Estimated by a model fitted to DFT

| crystal | theory | remark | interfacial work of separation [J/m^2] |
|---|---|---|---|
| I4/mcm Ta2Si(101) on Pnma NiSi(001) | surrogate r²SCAN+rVV10 | - | 3.8 |
| L21 Co2FeAl(110) on top of hexagonal Pd2Ge(10-10) | surrogate r²SCAN+rVV10 | - | 3.4 |
| Pb(111) on O-ended PtCoO2(0001) (delafossite structure) | surrogate r²SCAN+rVV10 | this method has passed no lab check, and failed one on pairs that react | 2.4 |
| I41/amd Mo2N(101) on Pm-3m NiAl(110) | surrogate r²SCAN+rVV10 | - | 4 |